Estimated by a model fitted to DFT

According to surrogate DFT-r2SCAN, Pt_{i} diffusion in lithium tantalate (space group R3c) (rhombohedral, charge state +4) has a migration barrier of 3.13 eV.

According to estimated DFT-HSE06, a defect pair of the O self-interstitial and In incorporated on the Hf sublattice (O_{i}–In_{Hf}) in hafnia (space group Pca21) has a binding energy (positive if they attract) (Fermi level at the conduction band's bottom) of -0.04 eV.

According to estimated DFT-r2SCAN, Cd_{i} diffusion in gallium(III) arsenide (space group F-43m) (zinc-blende, charge state +2) has a migration barrier of 0.52 eV.

According to ML-predicted DFT-HSE06, a defect pair of interstitial Na and Hf incorporated on the B sublattice (Na_{i}–Hf_{B}) in c-boron nitride has a binding energy (positive if they attract) (Fermi level at mid-gap) of -0.33 eV.

At the estimated DFT-HSE06 level, a defect pair of N incorporated on the O sublattice and Be incorporated on the Al sublattice (NO–BeAl) in α-aluminum oxide (space group R-3c) shows a binding energy (positive if they attract) (Be_Al(0) + N_O(+1) → Be_Al–N_O(+1)) of 2.01 eV.

At the ML-estimated DFT-HSE06 level, Ag_{i} diffusion in gallium(III) nitride (space group P63mc) (wurtzite, charge state +1) shows a migration barrier of 0.81 eV.

According to estimated DFT-HSE06, Sr on C's site next to interstitial Na in C (space group Fd-3m) has a binding energy (positive if they attract) (Sr_C(0) + Na_i(+1) → Sr_C–Na_i(+1)) of 2.25 eV.

At the ML-predicted DFT-HSE06 level, a defect pair of Na incorporated on the Si sublattice and Ga incorporated on the Si sublattice (NaSi–GaSi) in alpha-quartz silicon dioxide (remark: shallow levels aren't counted) shows a transition level above valence band (-1/-2) of 3.01 eV.

At the surrogate DFT-HSE06 level, a defect pair of interstitial Co and C incorporated on the O sublattice (Co_{i}–C_{O}) in beta-gallium(III) oxide (space group C2/m) shows a binding energy (positive if they attract) (Fermi level at the conduction band's bottom) of 1.51 eV.

At the ML-predicted DFT-HSE06 level, a defect pair of interstitial O and interstitial Be (O_{i}–Be_{i}) in diamond-cubic germanium (remark: shallow levels aren't counted) shows a transition level above valence band (+2/0) of 0.34 eV.

At the surrogate DFT-HSE06 level, a defect pair of the In self-interstitial and C incorporated on the O sublattice (In_{i}–C_{O}) in bixbyite indium(III) oxide (space group Ia-3) shows a binding energy (positive if they attract) (Fermi level at mid-gap) of -3.16 eV.

According to estimated DFT-HSE06, a defect pair of interstitial H and Nb incorporated on the B sublattice (H_{i}–Nb_{B}) in cubic boron arsenide (space group F-43m) has a binding energy (positive if they attract) (Nb_B(+1) + H_i(0) → Nb_B–H_i(+1)) of 1.47 eV.

According to ML-predicted DFT-r2SCAN, N migration by the vacancy mechanism in SiC (space group F-43m) (3C, on C's site, paired with a vacancy of C, charge 0) has a migration barrier of 3.82 eV.

At the ML-DFT-r2SCAN level, Cl_{i} diffusion in STO (space group I4/mcm) (tetragonal, charge state +3) shows a migration barrier of 1.52 eV.

According to estimated DFT-HSE06, a defect pair of interstitial Li and Ga incorporated on the Si sublattice (Li_{i}–Ga_{Si}) in zinc-blende SiGe (chemically ordered alloy) has a binding energy (positive if they attract) (Fermi level at mid-gap) of 0.43 eV.

At the ML-DFT-HSE06 level, a defect pair of W incorporated on the Cu sublattice and K incorporated on the Cu sublattice (WCu–KCu) in cuprite (copper(I) oxide) shows a binding energy (positive if they attract) (K_Cu(0) + W_Cu(+1) → K_Cu–W_Cu(+1)) of 0.17 eV.

At the surrogate DFT-HSE06 level, Ag on Zr's site next to Sn on Zr's site in monoclinic ZrO2 (space group P21/c) (remark: shallow levels aren't counted) shows a transition level above valence band (0/-1) of 0.92 eV.

According to ML-estimated DFT-HSE06, a defect pair of Hf incorporated on the Al sublattice and Fe incorporated on the Al sublattice (HfAl–FeAl) in wurtzite aluminum nitride (space group P63mc) (remark: shallow levels aren't counted) has a transition level above valence band (-1/-2) of 5.57 eV.

According to ML-estimated DFT-HSE06, S_{i} diffusion in scandia (space group Ia-3) (bixbyite, charge state 0) has a migration barrier of 1.45 eV.

According to estimated DFT-HSE06, a defect pair of a Mo vacancy defect and Sn incorporated on the Mo sublattice (VMo–SnMo) in 2H-molybdenum disulphide (space group P63/mmc) (remark: shallow levels aren't counted) has a transition level below conduction band (-1/-2) of 0.95 eV.

At the surrogate DFT-HSE06 level, a defect pair of a Ga vacancy defect and Be incorporated on the Ga sublattice (VGa–BeGa) in zinc-blende gallium(III) phosphide (space group F-43m) shows a binding energy (positive if they attract) (between neutral defects) of 0.8 eV.

According to ML-predicted DFT-HSE06, a defect pair of interstitial F and N incorporated on the O sublattice (F_{i}–N_{O}) in wurtzite zinc(II) oxide has a binding energy (positive if they attract) (Fermi level at the conduction band's bottom) of -0.55 eV.

According to ML-estimated DFT-r2SCAN, Cr_{i} diffusion in HZO (space group Pc) (ordered ferroelectric, charge state +2) has a migration barrier of 2.29 eV.

According to ML-predicted DFT-HSE06, F on N's site next to Zn on Si's site in Si2N2O (space group Cmc21) has a binding energy (positive if they attract) (F_N(0) + Zn_Si(-2) → F_N–Zn_Si(-2)) of 1.01 eV.

According to surrogate DFT-HSE06, interstitial F next to interstitial O in MgO (space group Fm-3m) has a binding energy (positive if they attract) (Fermi level at the valence band's top) of 0.51 eV.

According to estimated DFT-HSE06, a defect pair of Si incorporated on the Se sublattice and Re incorporated on the W sublattice (SiSe–ReW) in 2H-tungsten diselenide has a binding energy (positive if they attract) (Re_W(+1) + Si_Se(0) → Re_W–Si_Se(+1)) of 0.3 eV.

At the ML-predicted DFT-HSE06 level, a defect pair of interstitial Cu and a substitutional Sb atom (Cu_{i}–Sb_{Si}) in diamond cubic silicon (remark: shallow levels aren't counted) shows a transition level above valence band (+1/0) of 0.89 eV.

At the ML-predicted DFT-r2SCAN level, Ge migration by the interstitial mechanism in Y3Al5O12 (space group Ia-3d) (garnet, charge -2) shows a migration barrier of 0.85 eV.

At the surrogate DFT-HSE06 level, a defect pair of W incorporated on the Ga sublattice and Sc incorporated on the Ga sublattice (WGa–ScGa) in CuAu-I ordered GaInAs2 (space group P-4m2) (chemically ordered alloy) shows a binding energy (positive if they attract) (Sc_Ga(0) + W_Ga(+1) → Sc_Ga–W_Ga(+1)) of 0.05 eV.

At the estimated DFT-HSE06 level, a defect pair of interstitial N and B incorporated on the Ga sublattice (N_{i}–B_{Ga}) in IGZO (space group P2/m) (chemically ordered alloy) shows a binding energy (positive if they attract) (Fermi level at mid-gap) of 1.03 eV.

According to ML-predicted DFT-HSE06, a defect pair of interstitial H and In incorporated on the Ca sublattice (H_{i}–In_{Ca}) in alpha-calcium fluoride (remark: shallow levels aren't counted) has a transition level above valence band (0/-2) of 8.58 eV.

According to estimated DFT-HSE06, Sb on Ge's site next to interstitial C in rutile GeO2 (space group P42/mnm) has a binding energy (positive if they attract) (Sb_Ge(+1) + C_i(0) + 2 e⁻ → Sb_Ge–C_i(-1)) of 0.33 eV.